Cu3Os in contact with a-SiO2; ML-r2SCAN (remark: a learned potential made the glass); unrelaxed interfacial separation energy per unit area 0.55 J m⁻²
ScCu in contact with a-SiO2; ML-r2SCAN (remark: a learned potential made the glass); unrelaxed interfacial separation energy per unit area 2.86 J m⁻²
crystalline V3ZrC4 on amorphous Al2O3; ML-r2SCAN (remark: a learned potential made the glass); unrelaxed interfacial separation energy per unit area 1.12 J m⁻²
Ni3Pt in contact with a-ZrO2, with 2 interfacial O atoms per nm²; ML-r2SCAN (remark: a learned potential made the glass); unrelaxed interfacial separation energy per unit area 2.29 J m⁻²